Estimates for ideal, clean interfaces

## Ti2O3(0001) grown on Ir(100)
ML-estimated r2SCAN+rVV10 results
work of separation: 3.38 J m-2

## ZrPtGe(100) grown on Os(10-10)
ML-estimated r2SCAN+rVV10 results
work of separation: 4.76 J m-2

## IrAs3(100) grown on KCl(100)
ML-estimated r2SCAN+rVV10 results
work of separation: 0.22 J m-2

## PdGe(111) grown on NbB(001)
ML-estimated r2SCAN+rVV10 results
work of separation: 3.2 J m-2

## Pnma IrGe(001) on Pm-3m VIr3(100)
ML-estimated r2SCAN+rVV10 results
work of separation: 4.46 J m-2

## Cd(0001) on a HfC(110) substrate
ML-estimated r2SCAN+rVV10 results
remark: this method has passed no lab check, and failed one on pairs that react
work of separation: 2.51 J m-2

## AlTi4N3(0001) grown on hexagonal NbN(10-10)
ML-estimated r2SCAN+rVV10 results
work of separation: 4.87 J m-2

## C2/m TaAs2(20-1) on P-3m1 SnS2(0001)
ML-estimated r2SCAN+rVV10 results
remark: this method failed a lab check: work of separation
work of separation: 0.32 J m-2